Predictions of a model fitted to DFT for real and hypothetical materials:

[an ML model of a learned potential] a-Si19.9Sr14.3Mg9.1O43.7N13: mass density = 3.45 g/cm3